Machine-learning estimates, not calculations

crystal; method; remark; result
SrCaSn(100) covered by Ti(101̄1); ML-predicted r²SCAN+rVV10; this method failed a lab check: work of separation; work of interfacial separation 1.46 J/m^2
LuPO₄(110) covered by ZnAl₂O₄(111); ML-predicted r²SCAN+rVV10; -; work of interfacial separation 1.53 J/m^2
NiSi(001) covered by Cr₂AlC(0001); ML-predicted r²SCAN+rVV10; -; work of interfacial separation 4.45 J/m^2
ZrTe₃(001) covered by PdCoO₂(0001); ML-predicted r²SCAN+rVV10; -; work of interfacial separation 2.47 J/m^2
PtSn(101̄1) covered by NbAs(101); ML-predicted r²SCAN+rVV10; -; work of interfacial separation 2.41 J/m^2
SiC(110) [F4̄3m] covered by PdAs₂(100); ML-predicted r²SCAN+rVV10; this method failed a lab check: work of separation; work of interfacial separation 2.29 J/m^2
Rb₃AuO(110) covered by TiC(100); ML-predicted r²SCAN+rVV10; this method failed a lab check: work of separation; work of interfacial separation 0.36 J/m^2
SrY₂O₄(001) covered by InSe(0001) [P6₃/mmc]; ML-predicted r²SCAN+rVV10; -; work of interfacial separation 0.43 J/m^2
Fm-3m HfN(100) on P4/nmm BaHI(001); ML-predicted r²SCAN+rVV10; this method failed a lab check: work of separation; work of interfacial separation 0.52 J/m^2
P4/mmm MnGa(001) on Fd-3m LuRh2(111); ML-predicted r²SCAN+rVV10; -; work of interfacial separation 4.13 J/m^2
PbF₂(111) covered by MgO(100); ML-predicted r²SCAN+rVV10; -; work of interfacial separation 0.55 J/m^2
WP₂(010) covered by Zr₉S₂(001); ML-predicted r²SCAN+rVV10; -; work of interfacial separation 4.06 J/m^2
Pt(001)/Al-terminated Ti₂AlN(0001) (211 MAX structure) stack; ML-predicted r²SCAN+rVV10; this method has passed no lab check, and failed one on pairs that react; work of separation (WoS) 5.45 J/m^2
Au(001) on RuO2(101) (rutile structure); ML-predicted r²SCAN+rVV10; this method has passed no lab check, and failed one on pairs that react; work of separation (WoS) 1.24 J/m^2
P63/mmc Ho(10-10) on P63/mmc Ti2AlN(0001); ML-predicted r²SCAN+rVV10; -; work of interfacial separation 3.26 J/m^2
Pnma TiSi(001) on Pm-3m LuPd(110); ML-predicted r²SCAN+rVV10; -; work of interfacial separation 2.5 J/m^2
Cd(0001)/MoSi-terminated Mo₃Si(001) (A15 structure) stack; ML-predicted r²SCAN+rVV10; this method has passed no lab check, and failed one on pairs that react; work of separation (WoS) 1.81 J/m^2
α-W(111) covered by CoB(210); ML-predicted r²SCAN+rVV10; -; work of interfacial separation 4.69 J/m^2
Ta₂B(001) covered by CoB(110); ML-predicted r²SCAN+rVV10; -; work of interfacial separation 5.94 J/m^2
P-6m2 MoP(0001) on C2/m TaTe2(20-1); ML-predicted r²SCAN+rVV10; -; work of interfacial separation 2.17 J/m^2
Sc₃InN(111) covered by Ta₂C(0001); ML-predicted r²SCAN+rVV10; -; work of interfacial separation 4.45 J/m^2
Si(111) covered by MoSi₂(110); ML-predicted r²SCAN+rVV10; this method failed a lab check: work of separation; work of interfacial separation 2.63 J/m^2
I4/mmm Hf3Te2(001) on R-3m Ba2NF(10-14); ML-predicted r²SCAN+rVV10; this method failed a lab check: work of separation; work of interfacial separation 0.48 J/m^2
P-3m1 Ag2F(10-10) on P63/mmc YCuO2(10-10); ML-predicted r²SCAN+rVV10; this method failed a lab check: work of separation; work of interfacial separation 1.17 J/m^2
LaMg(110) covered by Nb(110); ML-predicted r²SCAN+rVV10; -; work of interfacial separation 2.48 J/m^2
TiSi₂(111) [Fddd] covered by LaCu₂(0001); ML-predicted r²SCAN+rVV10; -; work of interfacial separation 2.87 J/m^2
LaRh₂(111) covered by PrPt₂(111); ML-predicted r²SCAN+rVV10; -; work of interfacial separation 3.73 J/m^2
YBO₃(100) covered by PdSb₂(110); ML-predicted r²SCAN+rVV10; this method failed a lab check: work of separation; work of interfacial separation 0.91 J/m^2
La(111) on SiO2(101) (α-cristobalite structure); ML-predicted r²SCAN+rVV10; this method failed a lab check: a work of adhesion's change between two substrates; work of separation (WoS) 0.34 J/m^2
Li₂PdO₂(001) covered by fcc Co(111); ML-predicted r²SCAN+rVV10; this method failed a lab check: work of separation; work of interfacial separation 1.01 J/m^2
monoclinic Al₂O₃(100) covered by ErAs(100); ML-predicted r²SCAN+rVV10; this method failed a lab check: work of separation; work of interfacial separation 0.6 J/m^2
Cu₂CdSiTe₄(001) covered by cubic CsPbBr₃(100); ML-predicted r²SCAN+rVV10; -; work of interfacial separation 0.36 J/m^2